Estimates from a network trained on simulations for possibly hypothetical materials

1. Ir6RuW [P4/mmm, no. 123]: ML-r²SCAN cohesive energy per atom 7.28 eV atom⁻¹